Machine-learning estimates for possibly hypothetical materials (not first-principles results):

RbNaIrRuO8 (Fmmm) by ML-GW (G0W0 from r2SCAN) => estimated band-gap energy 0.85 eV
LiGe2N3 (Cmc21) by ML-PBE0 => estimated band-gap energy 5.16 eV